Estimated by a model fitted to DFT

[ML-estimated HSE06 hybrid DFT] AlAs, substitutional Mo on the Al site paired with interstitial F: pairing energy for neutral defects (energy cost of separating the pair) = 1.67 eV
[ML-estimated HSE06 hybrid DFT] hafnon (HfSiO4), substitutional As on the Si site paired with substitutional Ti on the Hf site: pairing energy for As(Si)[1+] + Ti(Hf)[1−] → (As(Si)–Ti(Hf))[0] (energy cost of separating the pair) = 0.57 eV
[ML-HSE06 hybrid DFT] baddeleyite (ZrO2), substitutional Si on the O site paired with a native O interstitial: pairing energy for Fermi level at the conduction band minimum (energy cost of separating the pair) = -0.2 eV
[ML-predicted HSE06 hybrid DFT] AlN, vacant Al site paired with interstitial Li: pairing energy for Va(Al)[3−] + Li(i)[1+] → (Va(Al)–Li(i))[2−] (energy cost of separating the pair) = 3.89 eV
[ML-estimated HSE06 hybrid DFT] sapphire (Al2O3), substitutional Cu on the Al site paired with substitutional Fe on the Al site: pairing energy for Cu(Al)[0] + Fe(Al)[1+] → (Cu(Al)–Fe(Al))[1+] (energy cost of separating the pair) = 0.55 eV
[ML-predicted HSE06 hybrid DFT] monoclinic HfO2 (space group P21/c), P on Hf's site next to interstitial Mn: pairing energy for P(Hf)[1+] + Mn(i)[1+] → (P(Hf)–Mn(i))[2+] (energy cost of separating the pair) = 1.19 eV
[ML-HSE06 hybrid DFT] rhombohedral LaAlO3 (space group R-3c), P on Al's site next to a vacancy of La: pairing energy for neutral defects (energy cost of separating the pair) = 8.58 eV
[ML-predicted HSE06 hybrid DFT] Si2N2O (space group Cmc21), B on Si's site next to Mg on Si's site: pairing energy for B(Si)[0] + Mg(Si)[0] → (B(Si)–Mg(Si))[0] (energy cost of separating the pair) = 1.44 eV
[ML-estimated HSE06 hybrid DFT] zinc-blende SiGe (space group F-43m), Y on Si's site next to a vacancy of Ge, an ordered alloy: pairing energy for Y(Si)[1+] + Va(Ge)[0] → (Y(Si)–Va(Ge))[1+] (energy cost of separating the pair) = 2.35 eV
[ML-HSE06 hybrid DFT] molybdenite (MoS2) (space group P63/mmc), substitutional Ge on the Mo site paired with substitutional N on the S site: pairing energy for Fermi level at the valence band maximum (energy cost of separating the pair) = 0.1 eV
[surrogate HSE06 hybrid DFT] bixbyite In2O3 (space group Ia-3), substitutional B on the In site paired with substitutional Mo on the In site: pairing energy for B(In)[0] + Mo(In)[1+] → (B(In)–Mo(In))[1+] (energy cost of separating the pair) = 0.33 eV
[estimated HSE06 hybrid DFT] InP, substitutional F on the P site paired with substitutional Te on the P site: pairing energy for neutral defects (energy cost of separating the pair) = 0.62 eV
[ML-estimated HSE06 hybrid DFT] monoclinic ZnGaInO4 (space group P2/m), substitutional Al on the Zn site paired with substitutional Fe on the In site, an ordered alloy: pairing energy for Al(Zn)[1+] + Fe(In)[1+] → (Al(Zn)–Fe(In))[2+] (energy cost of separating the pair) = -0.28 eV
[ML-HSE06 hybrid DFT] MgO, substitutional Te on the O site paired with interstitial vanadium: pairing energy for Fermi level in the middle of the gap (energy cost of separating the pair) = 0.44 eV
[ML-predicted HSE06 hybrid DFT] 4H-SiC, substitutional Ge on the Si site paired with interstitial Cu: pairing energy for Ge(Si)[0] + Cu(i)[1−] → (Ge(Si)–Cu(i))[1−] (energy cost of separating the pair) = 0.04 eV
[surrogate HSE06 hybrid DFT] monoclinic ordered Hf0.5Zr0.5O2 (space group Pc), vacant Zr site paired with interstitial Cu, an ordered alloy: pairing energy for neutral defects (energy cost of separating the pair) = 6.89 eV
[ML-predicted HSE06 hybrid DFT] hexagonal La2O3 (space group P-3m1), substitutional C on the O site paired with substitutional Y on the La site: pairing energy for C(O)[2+] + Y(La)[0] → (C(O)–Y(La))[2+] (energy cost of separating the pair) = 0.53 eV
[surrogate HSE06 hybrid DFT] monoclinic Ga2O3, substitutional I on the O site paired with a vacant O site: pairing energy for neutral defects (energy cost of separating the pair) = 0.57 eV
[surrogate HSE06 hybrid DFT] wurtzite ZnO (space group P63mc), Ti on Zn's site next to Zr on Zn's site: pairing energy for Fermi level in the middle of the gap (energy cost of separating the pair) = -1.64 eV
[ML-HSE06 hybrid DFT] α-quartz GeO2 (space group P3121), Ba on Ge's site next to C on Ge's site: pairing energy for Fermi level at the conduction band minimum (energy cost of separating the pair) = 1.31 eV
[ML-predicted HSE06 hybrid DFT] Ge, substitutional Sb paired with interstitial Li: pairing energy for Sb(Ge)[1+] + Li(i)[1+] → (Sb(Ge)–Li(i))[2+] (energy cost of separating the pair) = -0.3 eV
[estimated HSE06 hybrid DFT] C (space group Fd-3m), vanadium (V, which isn't a vacancy) on C's site next to interstitial Co: pairing energy for vanadium(C)[0] + Co(i)[1+] → (vanadium(C)–Co(i))[1+] (energy cost of separating the pair) = 1.04 eV
[ML-predicted HSE06 hybrid DFT] GaP, substitutional Ti on the Ga site paired with a vacant P site: pairing energy for Ti(Ga)[1−] + Va(P)[1−] → (Ti(Ga)–Va(P))[2−] (energy cost of separating the pair) = 1.15 eV
[ML-HSE06 hybrid DFT] bixbyite Y2O3, substitutional Sn on the Y site paired with a native O interstitial: pairing energy for Sn(Y)[1+] + O(i)[2−] → (Sn(Y)–O(i))[1−] (energy cost of separating the pair) = 0.56 eV
[ML-HSE06 hybrid DFT] 2H-WSe2 (space group P63/mmc), substitutional Re on the W site paired with substitutional Si on the W site: pairing energy for Re(W)[1+] + Si(W)[1−] → (Re(W)–Si(W))[0] (energy cost of separating the pair) = 0.37 eV
[ML-estimated HSE06 hybrid DFT] GaAs, substitutional Sn on the Ga site paired with interstitial F: pairing energy for neutral defects (energy cost of separating the pair) = 1.64 eV
[ML-HSE06 hybrid DFT] ZnSe, substitutional Te on the Se site paired with substitutional Ti on the Zn site: pairing energy for neutral defects (energy cost of separating the pair) = 0.25 eV
[surrogate HSE06 hybrid DFT] h-BN (space group P63/mmc), substitutional Zn on the B site paired with interstitial O: pairing energy for Fermi level in the middle of the gap (energy cost of separating the pair) = 0.59 eV
[estimated HSE06 hybrid DFT] 2H-WS2, substitutional Cl on the S site paired with substitutional Na on the W site: pairing energy for Fermi level at the valence band maximum (energy cost of separating the pair) = 1.58 eV
[ML-estimated HSE06 hybrid DFT] wurtzite GaN (space group P63mc), Ca on Ga's site next to Y on Ga's site: pairing energy for Fermi level at the conduction band minimum (energy cost of separating the pair) = -0.07 eV
[estimated HSE06 hybrid DFT] rutile (TiO2), substitutional Al on the Ti site paired with interstitial Fe: pairing energy for Al(Ti)[1−] + Fe(i)[0] → (Al(Ti)–Fe(i))[1−] (energy cost of separating the pair) = 0.17 eV
[ML-predicted HSE06 hybrid DFT] Si, substitutional In paired with substitutional Ti: pairing energy for neutral defects (energy cost of separating the pair) = 0.4 eV